Machine-learning estimates, not calculations

Task: estimate the surrogate r²SCAN+rVV10 result for tetragonal MoO2 (101) on a tetragonal TiAlN2 (001) [rock salt (100)] substrate.
Answer: work of separation 2.91 J/m²

Task: estimate the surrogate r²SCAN+rVV10 result for cubic Ir (100) on a cubic HoTl (100) substrate.
Answer: work of separation 5.06 J/m²